Within ML-r²SCAN, the Al impurity in Ta at T = 700 K is found to have an intergranular segregation free energy of -0.6 eV.